Estimates for ideal, clean interfaces

Within ML-r²SCAN+rVV10, an YSb(100) (Fm-3m)/ZnSnSb2(110) (I-42d) junction (remark: this method failed a lab check: work of separation) is found to have a W_sep of 0.73 J/m^2.
Within ML-r²SCAN+rVV10, a Ca(110) (Fm-3m)/LaRh(010) (Cmcm) junction is found to have a W_sep of 1.18 J/m^2.
a Sr3SnO(100) (Pm-3m)/HfSi2(010) (Cmcm) junction was studied in ML-r²SCAN+rVV10, where its W_sep equals 2.23 J/m^2.
Within ML-r²SCAN+rVV10, a SrSn(001) (Cmcm)/Ca3GeO(121) (Imma) junction (remark: this method failed a lab check: work of separation) is found to have a W_sep of 1.04 J/m^2.
Within ML-r²SCAN+rVV10, a Ti3SiC2(0001) (P63/mmc)/Ti3O(10-11) (P-31c) junction is found to have a W_sep of 4.45 J/m^2.
a BiTi8O7(010) (Cmmm)/RbAgO(101) (I4/mmm) junction was studied in ML-r²SCAN+rVV10 (remark: this method failed a lab check: work of separation), where its W_sep equals 1.06 J/m^2.
Pm-3m YMg(100) on Fm-3m CoSi2(111) was studied in ML-r²SCAN+rVV10, where its W_sep equals 3.31 J/m^2.
Re(0001) on V-ended V2AlC(0001) (211 MAX structure) was studied in ML-r²SCAN+rVV10 (remark: this method has passed no lab check, and failed one on pairs that react), where its W_sep equals 5.76 J/m^2.
a ZnS(110) (F-43m)/KTaO3(110) (Pm-3m) junction was studied in ML-r²SCAN+rVV10, where its W_sep equals 0.98 J/m^2.
Pbcn W2C(101) on R-3m RbTmO2(0001) was studied in ML-r²SCAN+rVV10 (remark: this method failed a lab check: work of separation), where its W_sep equals 0.56 J/m^2.
a Mo3B2(110) (P4/mbm)/C(0001) (P63/mmc) junction was studied in ML-r²SCAN+rVV10, where its W_sep equals 1 J/m^2.
a Sn(100) (I41/amd)/BP(110) (F-43m) junction was studied in ML-r²SCAN+rVV10 (remark: this method failed a lab check: work of separation), where its W_sep equals 1.32 J/m^2.
Pm-3m TlCl(100) on I41/a CaMoO4(001) was studied in ML-r²SCAN+rVV10, where its W_sep equals 0.27 J/m^2.
a Pt3Ge2(001) (Pnma)/V(110) (Im-3m) junction was studied in ML-r²SCAN+rVV10, where its W_sep equals 4.15 J/m^2.
a Rh2S3(100) (Pbcn)/InGaAs2(001) (P-4m2) [zincblende (100)] junction was studied in ML-r²SCAN+rVV10, where its W_sep equals 1.26 J/m^2.
a Ti2AlN(0001) (P63/mmc)/Sr3As4(010) (Fdd2) junction was studied in ML-r²SCAN+rVV10 (remark: this method failed a lab check: work of separation), where its W_sep equals 2.94 J/m^2.